Estimates from a network trained on simulations for known or invented materials (not first-principles results).

formula  symmetry  method  coefficient α of the SOC-induced valence-band spin splitting [eV Å]
triclinic C$_{20}$H$_{13}$ClPo$_2$S  P$\bar{1}$  ML-r2SCAN+SOC  0.0000
monoclinic Na$_2$CdHf$_2$S$_6$  C2/m  ML-r2SCAN+SOC  0.0000